Compound & Space group & Method & Result \\
\hline
tetragonal PdNi₃Y₂Sb₄ & P4̄m2 & ML-r²SCAN & plasma frequency 3.7 eV \\
orthorhombic AuPd₆Mn₅ & Immm & ML-r²SCAN & plasma frequency 3.3 eV \\
orthorhombic Al₂La₃Ge₃ & Cmcm & ML-r²SCAN & plasma frequency 2.3 eV \\
orthorhombic In₄Pd₂Ca₅ & Pbam & ML-r²SCAN & plasma frequency 3.5 eV \\
Sr3Pt4Si6 & P21/m & ML-r²SCAN & plasma frequency 3.4 eV \\
orthorhombic BiV & Cmcm & ML-r2SCAN+rVV10 & plasma frequency 2.1 eV \\
TiTaC2 & I41/amd & ML-r²SCAN & plasma energy in r2SCAN 6.1 eV \\
tetragonal NdSiAgTe₄ & P4/nmm & ML-r2SCAN+rVV10 & plasma frequency 1.6 eV \\
tetragonal Cu₂MnGe₂ & I4/mmm & ML-r²SCAN & plasma frequency 5.1 eV \\
monoclinic PtNiSi₂ & P2₁ & ML-r²SCAN & plasma frequency 2.9 eV \\
tetragonal Ga₂ZnAg₂ & P4/mbm & ML-r²SCAN & plasma frequency 6.7 eV \\
tetragonal Ga₂Zn₆ZrHf₃ & P4/mmm & ML-r²SCAN & plasma frequency 4.3 eV \\